Machine-learning estimates, not calculations

YPO4 (100) covered by Zn (0001) by surrogate r²SCAN+rVV10 (remark: this method failed a lab check: a work of adhesion's change between two substrates) => work of separation 0.47 J/m²
YGa2 (11-20) [P6/mmm]/Pt (111) [Fm-3m] interface by surrogate r²SCAN+rVV10 => work of separation 4.24 J/m²
Cmcm FeAl6(001) on I4/mcm Cr5B3(112) by surrogate r²SCAN+rVV10 => work of separation 4.35 J/m²
Pnma NiSi(111) on I-42d AgGaTe2(110) by surrogate r²SCAN+rVV10 (remark: this method failed a lab check: work of separation) => work of separation 1.54 J/m²